Au(111)/YTaO$_4$(010) stack; ML-r2SCAN+rVV10 (remark: this method failed a lab check); interfacial work of separation 0.51 J/m2
Ce(111)/B-ended W$_2$B(001) stack; ML-r2SCAN+rVV10 (remark: this method failed a lab check); interfacial work of separation 3.69 J/m2
Sn(100)/LaInO$_3$(001) stack; ML-r2SCAN+rVV10 (remark: this method failed a lab check); interfacial work of separation 0.96 J/m2
Ni(001)/CaMoO$_4$(112) stack; ML-r2SCAN+rVV10 (remark: this method failed a lab check); interfacial work of separation 1.15 J/m2
CuPd(110)/Mg-ended KMgF$_3$(001) stack; ML-r2SCAN+rVV10 (remark: this method failed a lab check); interfacial work of separation 0.60 J/m2
Ru(0001)/Mo$_2$B(101) stack; ML-r2SCAN+rVV10 (remark: this method failed a lab check); interfacial work of separation 5.21 J/m2
Rh(111) on Mo2N(101) (anti-anatase structure); ML-r2SCAN+rVV10 (remark: this method failed a lab check); interfacial work of separation 4.04 J/m2
Ru(0001)/Nb$_2$C(01−11) stack; ML-r2SCAN+rVV10 (remark: this method failed a lab check); interfacial work of separation 4.68 J/m2
W(110) on K-ended KMgF3(001) (cubic perovskite structure); ML-r2SCAN+rVV10 (remark: this method failed a lab check); interfacial work of separation 0.28 J/m2
Sn(100)/Ti$_2$N(111) stack; ML-r2SCAN+rVV10 (remark: this method failed a lab check); interfacial work of separation 1.90 J/m2
Ni(001)/TaC(001) stack; ML-r2SCAN+rVV10 (remark: this method failed a lab check); interfacial work of separation 3.56 J/m2
Pd(111) on Sc2O3(110) (bixbyite structure); ML-r2SCAN+rVV10 (remark: this method failed a lab check); interfacial work of separation 1.36 J/m2
Rh(111)/SnO$_2$(101) stack; ML-r2SCAN+rVV10 (remark: this method failed a lab check); interfacial work of separation 2.14 J/m2
Ni(001)/NiSi(111) stack; ML-r2SCAN+rVV10 (remark: this method failed a lab check); interfacial work of separation 4.21 J/m2
Y(0001)/LaOBr(001) stack; ML-r2SCAN+rVV10 (remark: this method failed a lab check); interfacial work of separation 0.64 J/m2
Al3Sc(111) on Ti2N(110) (anti-rutile structure); ML-r2SCAN+rVV10 (remark: this method failed a lab check); interfacial work of separation 2.78 J/m2